Estimates, from a fitted model

# ML-estimated highest Γ-point phonon frequency [cm⁻¹]; ML-estimated thermal conductivity [W/(m K)]; ML-estimated characteristic Debye temperature [K]
Sr3CaNb2O9 830, 2.1, 460
BaMg2Ga0.5Al1.5N4 770, 2.9, 530
Ni2C 740, 27, 450
Cd0.16Zn0.84O 580, 11, 380
HgRhO2 640, 20, 220
Nd3SiPt2 270, 4.0, 210
I4/mcm SrSnF4 460, 1.1, 260
Yb3Gd7Si4O23 920, 3.5, 420
F2 1100, 2.3, 160
C2/m DyTa5C6 710, 26, 550
MnSiO4 990, 8, 600
Si2SnRu2 440, 6.8, 430
Ca0.5Zn1.5FeClO3 730, 3.5, 360
RbLi3GeO4 820, 1.8, 440
Zn2SrWO6 850, 1.8, 390
NbBi2 200, 7.8, 200
NiAgBr3 220, 0.8, 150
InVSeO7 1000, 2.5, 310
Tb2MnCu2 200, 6.3, 230
CsMgCO3F 1500, 1.4, 360
Fm-3m K2WI6 200, 0.66, 100
Na4CdAs2 270, 1.6, 230
H8Rb 2700, 2.1, 200
P21/c NaVOF4 980, 1.5, 310
Ba2Fe0.56Ni0.44TeO6 750, 2.5, 370
CoGa2Se4 270, 3.5, 240
Mn0.9Zn0.1O2 760, 8, 570
B6AgBr6 1100, 1.3, 170
Rb2Lu3MnF18 690, 1.5, 210
TbZnSbO 400, 2.3, 250
Na3NbO8 880, 1.7, 380